These calculated values have been blurred a little, so none is exact

## wurtzite GaN, C_Ga-S_N complex
approximate HSE06 results
+2/+1 level, VBM-referenced: 2.75 eV

## monoclinic HfO2 (space group P21/c), substitutional S on the O site adjacent to the Y-on-Hf substitution
approximate HSE06 results
remark: a level of S_O–Y_Hf may be missing
binding energy at E_F = mid-gap: -0.08 eV

## C-type Y2O3, complex of Hf on the Y site and substitutional Zr on the Y sublattice
approximate HSE06 results
binding energy (positive if they attract) (Hf_Y(0) + Zr_Y(-1) → Hf_Y–Zr_Y(-1)): -0.13 eV

## β-Ga2O3, Al in place of one Ga atom paired with Ca on the Ga site
approximate HSE06 results
binding energy for Al_Ga(0) + Ca_Ga(-1) → Al_Ga–Ca_Ga(-1): -0.23 eV

## periclase (MgO), 1NN complex of the V_Mg defect with B on the Mg sublattice
approximate HSE06 results
energy gain upon B_Mg(+1) + v_Mg(0) → B_Mg–v_Mg(+1): 0.71 eV

## HfZrO4 (space group Pc), substitutional N on the O site and C occupying one O site side by side, an ordered alloy
approximate HSE06 results
remark: the host may rearrange around C_O–N_O(+7); C_O–N_O(+7) may not be converged; C_O–N_O(+5) may not be converged; a level of C_O–N_O may be missing
distance of the +7/+5 level below the conduction band: 4.79 eV

## rutile GeO2 (space group P42/mnm), Ga-on-Ge substitution directly beside N substituting for O
approximate HSE06 results
neutral complex dissociation energy: 0.42 eV

## hafnon, HfSiO4, interstitial hydrogen beside nitrogen substituting for oxygen
approximate HSE06 results
binding energy (positive if they attract) (N_O(-1) + H_i(+1) → N_O–H_i(0)): 2.65 eV

## BN (space group P63/mmc), +1 state of interstitial Au, hexagonal
approximate r2SCAN results
hopping barrier for long-range diffusion (within the (0 0 1) plane): 0.46 eV

## 4H-SiC, nearest-neighbour configuration of a vacancy left by a missing Si atom and N substituting for C
approximate HSE06 results
remark: N_C–v_Si can rearrange into a lower defect; v_Si(-4) may not be converged; v_Si can rearrange into a lower defect
binding energy (positive if they attract) (N_C(+1) + v_Si(-4) → N_C–v_Si(-3)): 3.32 eV

## A-La2O3, 1NN complex of a vacant La site with the O vacancy
approximate HSE06 results
remark: the host may rearrange around v_La–v_O(0); the host may rearrange around v_La(0)
binding energy, neutral complex from neutral partners: 5.57 eV

## diamond-cubic Ge (space group Fd-3m), Bi_Ge-P_Ge pair
approximate HSE06 results
Fermi-level-dependent binding energy at the valence band's top: -0.31 eV